Estimates for ideal, clean interfaces

{"compound": "F-43m TiPtSn(100) on F-43m LiAlSi(110)", "method": "ML-estimated r2SCAN+rVV10", "work of separation [J/m²]": 2.09}
{"compound": "monoclinic Pd₇Se₂(100)/orthorhombic Ag₃Sn(100) junction", "method": "ML-estimated r2SCAN+rVV10", "work of separation [J/m²]": 2.23}
{"compound": "cubic Li(110)/cubic Cr(111) junction", "method": "ML-estimated r2SCAN+rVV10", "work of separation [J/m²]": 2.08}
{"compound": "P63/mmc NiSb(0001) on Im-3m K(111)", "method": "ML-estimated r2SCAN+rVV10", "work of separation [J/m²]": 1.01}